{"compound": "a-Al0.5Si0.5O1.27P0.32/GaN interface", "method": "ML-r²SCAN with hybrid band edges", "remark": "a learned potential made the glass; this method failed a lab check", "electron barrier height [eV]": 3.35}
{"compound": "orthorhombic Sr3SeS2", "space_group": "No. 26", "system": "(100) surface", "method": "an ML model of the study of adsorption in HSE06+D4 (starting from r²SCAN's structures)", "HSE06-D4 adsorption energy of CO [eV]": -0.45}